Estimates from a network trained on simulations.

When a Sb(0001)/berlinite-type AlPO₄(101̄2) stack is calculated with ML-r2SCAN+rVV10 with HSE06 band edges, the φ_Bn is 2.64 eV.